Rough figures, taken from calculations and perturbed at random

approximate HSE06 predicts that the chlorine-arsenic pair (Cl_Te–As_Te) in zinc-blende CdTe (remark: the host may rearrange around As_Te–Cl_Te(+2)) has an ε(2+/0) − Ev of -0.48 eV.

approximate HSE06 predicts that Al on Zr's site next to Ta on Zr's site in monoclinic ZrO2 [P21/c] (remark: at or just beyond a band edge in HSE06) has an ε(−/2−) − Ev of 5.35 eV.

approximate HSE06 predicts that the vacancy-magnesium pair (V_N–Mg_B) in BN [F-43m] has an ε(−/2−) − Ev of 5.74 eV.

approximate HSE06 gives N on O's site next to Sc on Hf's site in HfO2 [Pca21] an ε(3+/2+) − Ev of 1.78 eV.

approximate HSE06 gives the titanium-nitrogen pair (Ti_Ga–N_O) in monoclinic Ga2O3 (remark: N_O–Ti_Ga(+5) may not be converged; N_O–Ti_Ga(+4) may not be converged; the host may rearrange around N_O–Ti_Ga(+5)) an ε(5+/4+) − Ev of 0.47 eV.

approximate HSE06 predicts that the phosphorus-phosphorus pair (P_Si–P_Si) in diamond cubic Si has an ε(2+/+) − Ev of 0.5 eV.

approximate HSE06 predicts that an aluminum vacancy (V_Al) in rhombohedral LaAlO3 (remark: the host may rearrange around v_Al(+2); the host may rearrange around v_Al(+1); a lower state of v_Al(+2) may be missing) has an ε(2+/+) − Ev of 0.69 eV.

approximate HSE06 predicts that the yttrium-hafnium pair (Y_Al–Hf_Al) in α-Al2O3 (remark: some electrons of Hf_Al–Y_Al(-2) may be the host's own; some electrons of Hf_Al–Y_Al(-3) may be the host's own) has an ε(2−/3−) − Ev of 8.63 eV.

approximate HSE06 gives the vacancy-tungsten pair (V_Hf–W_Hf) in HfZrO4 [Pc] (atomically ordered alloy) (remark: W_Hf–v_Hf(-5) may not be converged; some electrons of W_Hf–v_Hf(-7) may be the host's own; W_Hf–v_Hf(-7) may not be converged; W_Hf–v_Hf can rearrange into a lower defect; a level of W_Hf–v_Hf may be missing) an ε(5−/7−) − Ev of 5.37 eV.

approximate HSE06 predicts that the fluorine-boron pair (F_O–B_Mg) in B1 MgO (remark: B_Mg–F_O can rearrange into a lower defect) has an ε(2+/+) − Ev of 4.72 eV.

approximate HSE06 predicts that an oxygen vacancy (V_O) in quartz (SiO2) [P3221] (remark: at or just beyond a band edge in HSE06) has an ε(−/2−) − Ev of 8.26 eV.

approximate HSE06 predicts that C on Si's site next to P on Si's site in β-Si3N4 [P63/m] has an ε(−/3−) − Ev of 4.99 eV.